{"formula": "monoclinic Ag2ZnMnO4", "sg": "P2/c", "xc": "ML-r2SCAN+rVV10", "remark": "without LO-TO splitting", "highest-frequency Γ mode without LO–TO splitting [cm⁻¹]": 656}
{"formula": "cubic calcium indate", "sg": "Fd-3m", "case": "N substituting for O (N_O)", "xc": "ML-r2SCAN with HSE06 band edges", "remark": "further charges may be stable", "charge-state transition level (0/-) referenced to the VBM [eV]": 2.1}
{"formula": "rhombohedral ordered Sr0.25Ca0.75Ag2", "sg": "R3m", "xc": "ML-r2SCAN", "predicted VBM–CBM gap [eV]": 0.0}
{"formula": "Li2Fe3CuPd3F18", "sg": "P-3m1", "xc": "ML-r2SCAN", "hole effective mass m_p* [m_0]": 9}
{"formula": "orthorhombic GaHfF7", "sg": "Fddd", "xc": "ML-HSE06", "predicted VBM–CBM gap [eV]": 8.6}
{"formula": "scheelite samarium vanadate", "xc": "ML-r2SCAN", "m_e* [m_0]": 3}
{"formula": "triclinic RbPu2F8", "sg": "P-1", "xc": "ML-r2SCAN+U", "predicted VBM–CBM gap [eV]": 0.0}
{"formula": "(010) monoclinic Fe2As3O10 surface", "sg": "P21/m", "xc": "ML-r2SCAN+U", "valence band maximum below the vacuum level [eV]": 6.7}